orthorhombic Mg10ScIn2 (Pbam, No. 55), neutral vacant Sc site, Sc-rich conditions by ML-r2SCAN => defect formation enthalpy ΔH_f 1.4 eV